# A fitted model's guesses for materials that may not exist (not first-principles results)

Q: What does ML-r²SCAN give for Li<sub>5</sub>AlZn<sub>5</sub>Ir (space group P2<sub>1</sub>/m)?
A: The E<sub>coh</sub> is 2.40 eV/atom.

Task: estimate the ML-r²SCAN result for Ca<sub>2</sub>ZnRhO<sub>5</sub> (space group R3).
Answer: E<sub>coh</sub> 4.89 eV/atom

Task: estimate the ML-r2SCAN+rVV10 result for RaSrHg2I4Br4 (space group P-1).
Answer: E<sub>coh</sub> 2.72 eV/atom

Task: estimate the ML-r2SCAN+rVV10 result for Ba4ReMo2Rh2 (space group P6/mmm).
Answer: E<sub>coh</sub> 4.38 eV/atom